Rough figures, taken from calculations and perturbed at random

{"formula": "zinc-blende CdTe", "case": "P occupying one Te site with a single Cd vacancy as its nearest neighbour", "xc": "approximate HSE06", "remark": "the host may rearrange around P_Te–v_Cd(+1); the host may rearrange around P_Te–v_Cd(-1); P_Te–v_Cd can rearrange into a lower defect", "ε(+1/-1) referenced to the valence band edge [eV]": 0.68}
{"formula": "HfZrO4", "sg": "Pc", "case": "extra, interstitial O atom next to an O atom at an interstitial site, an ordered alloy", "xc": "approximate HSE06", "ε(+2/0) above the valence band maximum [eV]": 0.66}
{"formula": "polar orthorhombic HfO2", "case": "C_O-Mg_Hf pair", "xc": "approximate HSE06", "remark": "C_O–Mg_Hf(-2) has rearranged away from the named sites; the host may rearrange around C_O–Mg_Hf(-2)", "location of ε(-1/-2) above the valence band edge [eV]": 3.48}
{"formula": "β-Si3N4", "case": "Hf occupying one Si site next to C substituting for Si", "xc": "approximate HSE06", "ε(-2/-3) referenced to the valence band edge [eV]": 4.66}
{"formula": "monoclinic Ga2O3", "case": "C_O-Zn_Ga pair", "xc": "approximate HSE06", "ε(0/-1) above the valence band maximum [eV]": 3.29}
{"formula": "C", "sg": "Fd-3m", "case": "As on the C site paired with a missing C atom", "xc": "approximate HSE06", "+1/0 charge-state transition energy above the VBM [eV]": 0.77}
{"formula": "HfSiO4", "sg": "I41/amd", "case": "Ti substituting for Hf beside N substituting for O", "xc": "approximate HSE06", "ε(+3/+2) above the valence band maximum [eV]": 1.37}
{"formula": "4H-SiC", "case": "N on C's site next to S on C's site", "xc": "approximate HSE06", "+3/+2 thermodynamic level (from VBM) [eV]": 1.99}
{"formula": "α-quartz SiO2", "case": "C-on-O substitution adjacent to the Cu_i defect", "xc": "approximate HSE06", "remark": "C_O–Cu_i(+3) may not be converged; the host may rearrange around C_O–Cu_i(+3)", "transition level above valence band (+3/+2) [eV]": 0.87}
{"formula": "alpha-Al2O3", "sg": "R-3c", "case": "complex of carbon on the oxygen site and a Si_Al substitution", "xc": "approximate HSE06", "thermodynamic charge transition level (0/-1) from the valence band [eV]": 4.22}
{"formula": "wurtzite GaN", "case": "vacant Ga site paired with a V_N vacancy", "xc": "approximate HSE06", "remark": "a lower state of v_Ga–v_N(+2) may be missing", "transition level above valence band (+2/+1) [eV]": 0.8}
{"formula": "monoclinic ZrO2", "case": "nearest-neighbor pair of a C_O substitution and C replacing an O atom", "xc": "approximate HSE06", "remark": "C_O–C_O(+6) may not be converged; a level of C_O–C_O may be missing", "ε(+6/+4) − E_V [eV]": 1.85}
{"formula": "cubic Y2O3", "sg": "Ia-3", "case": "missing O atom beside Zr in place of one Y atom", "xc": "approximate HSE06", "(+1/0) level measured from the valence band maximum [eV]": 5.24}
{"formula": "bixbyite Sc2O3", "case": "nearest-neighbor pair of Zr substituting for Sc and a N_O substitution", "xc": "approximate HSE06", "remark": "N_O–Zr_Sc(+5) has rearranged away from the named sites; N_O–Zr_Sc(+5) may not be converged", "transition level above valence band (+5/+3) [eV]": 1.16}
{"formula": "fluorite CaF2", "case": "vacant F site in the first coordination shell of a vacant F site", "xc": "approximate HSE06", "remark": "at or just beyond a band edge in HSE06", "energy of the -1/-2 transition above the valence band top [eV]": 9.59}
{"formula": "diamond cubic Si", "sg": "Fd-3m", "case": "nearest-neighbour pair of the B-on-Si substitution and one Au atom in place of a host Si atom", "xc": "approximate HSE06", "-1/-2 ionization level above the VBM [eV]": 1.33}
{"formula": "litharge-type SnO", "case": "N atom occupying an O site paired with a Sn vacancy", "xc": "approximate HSE06", "-1/-3 ionization level above the VBM [eV]": 0.47}
{"formula": "zinc-blende SiGe", "sg": "F-43m", "case": "As_Si-V_Ge complex, an ordered alloy", "xc": "approximate HSE06", "remark": "As_Si–v_Ge(+1) can rearrange into a lower defect; As_Si–v_Ge(0) can rearrange into a lower defect; at or just beyond a band edge in HSE06", "+1/0 ionization level above the VBM [eV]": -0.03}
{"formula": "InGaZnO4", "sg": "P2/m", "case": "V_Ga defect adjacent to N occupying one O site, an ordered alloy", "xc": "approximate HSE06", "remark": "the host may rearrange around N_O–v_Ga(+1); the host may rearrange around N_O–v_Ga(0)", "location of ε(+1/0) above the valence band edge [eV]": 2.54}
{"formula": "wurtzite AlN", "case": "extra N atom between lattice sites and one N atom in an interstitial position side by side", "xc": "approximate HSE06", "transition level above valence band (+2/+1) [eV]": 1.64}